Machine-learning estimates, not calculations

1. L12 ScRh₃(100)/orthorhombic LaAsTe(001): estimated r²SCAN+rVV10 (remark: this method failed a lab check: work of separation) ideal work of separation 2.33 J/m2
2. Fm-3m Li2S(110) on Pnma Nd2S3(101): estimated r²SCAN+rVV10 ideal work of separation 0.67 J/m2
3. hexagonal PtSn(101̄1)/cubic SrSe(100): estimated r²SCAN+rVV10 (remark: this method failed a lab check: work of separation) ideal work of separation 1.11 J/m2
4. fcc Au(111)/tetragonal Pr₂O₂Te(103): estimated r²SCAN+rVV10 (remark: this method failed a lab check: work of separation) ideal work of separation 1.14 J/m2
5. C15 YRh₂(100)/cubic LaPt₂(100): estimated r²SCAN+rVV10 ideal work of separation 4.33 J/m2
6. monoclinic Ni₅Ge₃(110)/hexagonal InN(112̄0): estimated r²SCAN+rVV10 (remark: this method failed a lab check: work of separation) ideal work of separation 2.42 J/m2
7. cubic NbO(100)/cubic CdS(100): estimated r²SCAN+rVV10 (remark: this method failed a lab check: work of separation) ideal work of separation 2.43 J/m2
8. orthorhombic Pd₃S(111)/tetragonal SnO₂(100): estimated r²SCAN+rVV10 (remark: this method failed a lab check: work of separation) ideal work of separation 1.15 J/m2